According to ML-r2SCAN meta-GGA, orthorhombic Nb5Ge6Cu [No. 71] has a reflectance (633 nm) of 51.8 %. According to ML-r2SCAN meta-GGA, MgZr2Pt3 [P-3m1] has an interband ε2 (0.5 eV) of 131. At the ML-r2SCAN+rVV10 shifted to the HSE06 gap level, monoclinic C9H11NO5S [No. 4] shows a birefringence at long wavelengths of 0.130. According to ML-r2SCAN meta-GGA, Ti2ZnNi4Pd2 [I4/mmm] has a permittivity at 633 nm (ε1) of 1.1. According to ML-r2SCAN meta-GGA, tetragonal Cd4Te3I2 [No. 119] has an estimated least direct gap slope with log volume of -1.44 eV. At the ML-r2SCAN meta-GGA level, tetragonal ScCu4Zn8 [No. 139] shows a resistivity times mean free path along best axis of 11.7 ×10⁻¹⁶ Ω m². At the ML-r2SCAN+rVV10 shifted to the HSE06 gap level, triclinic C12H34B12P4 [No. 2] shows a Abbe number of 34.3. According to ML-r2SCAN meta-GGA, tetragonal BaNi2N2 [No. 140] has an absorption of a small sphere in water (400 to 700 nm) of 24.9 μm²/μm³. At the ML-r2SCAN meta-GGA level, Ba2Ga2SiO7 [P21] shows an estimated gap slope with log volume of -3.79 eV. At the ML-HSE06 + spin-orbit coupling level, the Ge0.90625Si0.09375/Ge0.125Si0.875 heterojunction, strained to Si (001) shows an estimated second layer's gap of 1.02 eV. At the ML-r2SCAN meta-GGA level, hexagonal BaLa3Ga3Ge5 [No. 187] shows an absorption of a small sphere in water (400 to 700 nm) of 13.4 μm²/μm³. According to ML-r2SCAN meta-GGA, orthorhombic Cs2AgMg(SeCN)5 [No. 31] has a minimum lattice thermal conductivity of 0.335 W/(m K). According to ML-r2SCAN meta-GGA, monoclinic Co2Cu5Pt2 [No. 12] has a formation energy with spin-orbit coupling of -0.03 eV/atom. At the ML-r2SCAN meta-GGA level, monoclinic Ti6ZnSn5 [No. 10] (remark: probably metallic, and in good metals electrons carry most of the heat) shows a minimum lattice thermal conductivity of 0.90 W/(m K). At the ML-HSE06 + spin-orbit coupling level, the GaAs/In0.1875Ga0.8125As0.875Sb0.125 heterojunction, strained to Si0.25Ge0.75 (001) shows an estimated second layer's gap of 0.80 eV. According to ML-r2SCAN meta-GGA, La4O4S3 [Amm2] has an estimated least direct gap with spin-orbit coupling of 2.68 eV. At the ML-r2SCAN meta-GGA level, SmBO3 [Pnma] shows a distance to the next valence band of 0.010 eV. According to ML-r2SCAN+rVV10, triclinic C16H4Nb4Cl4 [No. 2] has a hydrostatic bulk modulus of 28 GPa. At the ML-r2SCAN meta-GGA level, Ba10Al5Ag20Ir9Rh6 [P3m1] shows a resistivity times mean free path along best axis of 26.0 ×10⁻¹⁶ Ω m². At the ML-r2SCAN meta-GGA level, hexagonal Ba3Sc3Al4N9 [No. 190] shows a cohesive energy of 5.43 eV/atom. According to ML-r2SCAN meta-GGA, tetragonal Sr2Rh4BiP3 [No. 115] has a mean interband ε2 from 800 to 2500 nm of 33.9. At the ML-r2SCAN meta-GGA level, monoclinic ordered Tm2Si0.75Sn0.25Ni [No. 8] shows a reflectance (633 nm) of 52.2 %. According to ML-r2SCAN meta-GGA, rhombohedral SiMo6S8 [No. 148] has a width of hyperbolic range of 0.000 eV. At the ML-r2SCAN meta-GGA level, tetragonal SnPd3Pt7Rh2 [No. 123] shows a width of hyperbolic range of 0.000 eV.